Crystal; Space group; System; Method; Remark; Result
rhombohedral Ba₃InCo₃O₉; R3̄; (112̄0) slab; ML-DFT-r2SCAN; -; isotropic surface stress f (tensile positive) 0.67 N/m
trigonal SnCdTi₁₇AcS₂₄; P3̄c1; -; ML-DFT-r2SCAN; -; ρ_calc 4.19 g/cm^3
LaBN; P4/nmm; -; ML-DFT-r2SCAN; -; bandwidth of hyperbolic dispersion 0.020 eV
hexagonal GaZr₆P₂; P6̄2m; -; ML-DFT-r2SCAN; -; imaginary part of the dielectric constant due to interband transitions at 1.5 eV 38.5
orthorhombic Nb₂CaBaO₇; Pnma; -; ML-r2SCAN shifted to the HSE06 gap; -; long-wavelength refractive-index anisotropy 0.039
monoclinic ScBi₁₅O₂₄; C2; at a temperature of 300 K; ML-DFT-r2SCAN; -; median group velocity vg of the heat carriers 1.56 km/s
monoclinic P₈H₄BrN₄Cl₃; P2₁/c; -; ML-r2SCAN+rVV10 shifted to the HSE06 gap; -; direct-transition absorption onset at α = 10 × 10⁴ cm⁻¹ 4.31 eV
PdFe3B4; Pmm2; -; ML-DFT-r2SCAN; -; incompressibility K 231 GPa
Fm-3m Rh2P(110) on P21/c La2Si2O7(001); -; -; ML-r2SCAN+rVV10 with HSE06 band edges; this method failed a lab check; hole barrier height 3.43 eV
melt-quenched amorphous silicon magnesium oxynitride (Si₀.₉₃Mg₀.₀₇O₀.₈₀₉N₀.₇₄₇); -; -; ML-r2SCAN with HSE06's shift; "a learned potential made the glass; this method failed a lab check"; refractive index at 633 nm 1.764
hexagonal Y₆Sr₂CaO₁₂; P6̄; at a temperature of 300 K; ML-DFT-r2SCAN; -; median lifetime of heat-carrying phonons 2.72 ps
monoclinic Ta₃TiHoO₁₁; C2; -; ML-DFT-r2SCAN; -; gap to the next-higher conduction band 0.03 eV
Fm-3m VN(100) on P-3m1 Ni2In3(01-11), fit 3; -; -; ML-r2SCAN+rVV10; -; work function difference (VN minus Ni₂In₃) -0.57 eV
RaDyIO6; P312; -; ML-DFT-r2SCAN; -; cohesive energy with SOC 4.66 eV/atom
melt-quenched amorphous Si₀.₉₂Nb₀.₀₈Ox; -; -; ML-r2SCAN with HSE06's shift; "a learned potential made the glass; this method failed a lab check"; refractive index at 633 nm 1.506
rhombohedral Be₂CuAsN; R3̄; -; ML-DFT-r2SCAN; -; transverse sound velocity 3.24 km/s
orthorhombic RhNi₃Co₂CdAl₃; Pnma; -; ML-DFT-r2SCAN; -; DOS at EF 0.351 per eV per atom
monoclinic Nb₂Li₅N₅; C2/m; -; ML-r2SCAN shifted to the HSE06 gap; -; long-wavelength refractive-index anisotropy 0.29
P3₂21 SiO₂(011̄1) grown on C2/c Bi₂Ti₄O₁₁(100); -; -; ML-r2SCAN+rVV10; -; interface dipole potential 2.48 eV
BaMg2Au2Ge2; R-3m; -; ML-DFT-r2SCAN; -; D(EF) with spin-orbit interaction 0.296 per eV per atom
TbCuAl2; I4/mmm; -; ML-DFT-r2SCAN; -; color coordinate L* 80.5
hexagonal NiSn₆SO₈; P6̄; -; ML-r2SCAN+U shifted to the HSE06 gap; -; nc(589 nm) 2.70
monoclinic silver metaborate; Cc; Ni-on-B substitution; ML-r2SCAN, against HSE06's band edges; -; depth of the deepest CTL from the closest band edge 0.78 eV
monoclinic P₂GeO₆H₂; C2/c; -; ML-DFT-r2SCAN; -; ω_max 2933 cm-1
trigonal PaCd₂Ag₃O₆; P3₁12; -; ML-r2SCAN shifted to the HSE06 gap; -; direct-transition absorption onset at α = 10 × 10⁴ cm⁻¹ 3.87 eV
orthorhombic IrW₂B₆; Cmcm; -; ML-DFT-r2SCAN; -; elastic constant C12 198 GPa
TlCoFCl3; P1; -; ML-r2SCAN+U+rVV10; -; net magnetic moment μ 0.000 Bohr magnetons per atom
tetragonal Pt₂BaO₄; I4₁/a; -; ML-DFT-r2SCAN; -; elastic constant C44 32.4 GPa
triclinic GaAuAgLa; P1̄; -; ML-DFT-r2SCAN; -; reflectance at a wavelength of 450 nm 48.2 %
orthorhombic Ru₃TaLa₂; Cmmm; -; ML-DFT-r2SCAN; -; ρ_calc 10.6 g/cm^3
tetragonal InPd₆Ni; P4/mmm; -; ML-DFT-r2SCAN; -; ΘD 274 K
K8H3Cl4F; R-3m; S on F's site, in the growth that favours it most; ML-r2SCAN with HSE06 band edges; further charges may be stable; formation energy (charge -1, Fermi level at VBM) 4.51 eV